Surrogate-model predictions for known or invented materials (not first-principles results):

With ML-HSE, we obtain for orthorhombic Bi1 In1 La2 S6 (space group P2_12_12_1) a formation energy of -1.5 eV/atom.